Surrogate-model predictions

monoclinic hafnium(IV) oxide, complex formed by a tin atom occupying a hafnium lattice site and a lutetium atom occupying a hafnium lattice site (Sn_Hf–Lu_Hf); ML-HSE06 hybrid DFT (remark: shallow levels aren't counted); (-/3-) CTL above the VBM: 4.73 eV
m-zirconium(IV) oxide, complex formed by a fluorine interstitial defect and the oxygen vacancy (F_i–V_O); ML-predicted HSE06 hybrid DFT (remark: shallow levels aren't counted); (2+/+) CTL above the VBM: 0.55 eV
4H-carborundum in P6_3mc, no. 186, complex formed by a magnesium atom occupying a silicon lattice site and a potassium atom occupying a carbon lattice site (Mg_Si–K_C); estimated HSE06 hybrid DFT (remark: shallow levels aren't counted); (3+/2+) CTL above the VBM: 0.49 eV
wurtzite GaN in P63mc, Fe on Ga's site next to interstitial C; ML-estimated HSE06 hybrid DFT (remark: shallow levels aren't counted); (+/0) CTL above the VBM: 1.79 eV